Predictions of a model fitted to DFT for possibly hypothetical materials.

When amorphous Mg48As42Ti10 oxide is calculated with an ML model of a learned potential, the density is 3.59 g/cm³.
We ran an ML model of a learned potential on amorphous Ge20Sb10Se70 and found that its density is 4.27 g/cm³.
We ran an ML model of a learned potential on amorphous Te0.51Sr0.38Sc0.11O1.237N0.218 and found that its density is 4.48 g/cm³.
When amorphous Ge8Sb29Te63 is calculated with an ML model of a learned potential, the density is 5.92 g/cm³.
We ran an ML model of a learned potential on amorphous Te0.55Y0.45O1.247N0.352 and found that its density is 5.01 g/cm³.
We ran an ML model of a learned potential on amorphous 54.3SiO2·15.6Ta2O5·30.1MgO and found that its density is 4.06 g/cm³.
We ran an ML model of a learned potential on amorphous Si0.77Sc0.14Y0.09O1.747N0.092 and found that its density is 2.67 g/cm³.
We ran an ML model of a learned potential on amorphous Si9Se91 and found that its density is 3.81 g/cm³.
When amorphous Si8As12Te46S34 is calculated with an ML model of a learned potential, the density is 4.23 g/cm³.
We ran an ML model of a learned potential on amorphous La74As26 oxynitride with 20% N and found that its density is 5.67 g/cm³.
We ran an ML model of a learned potential on amorphous Sb24Te58S18 and found that its density is 5.52 g/cm³.
We ran an ML model of a learned potential on amorphous Ti0.56Si0.25La0.19O1.582N0.216 and found that its density is 4.39 g/cm³.